Surrogate-model predictions

2H-moly disulfide, Co interstitial next to a Fe substitutional on Mo by ML-estimated hybrid DFT (HSE06) (remark: shallow levels aren't counted) → charge-state transition level (0/1+) referenced to the VBM 1.2 eV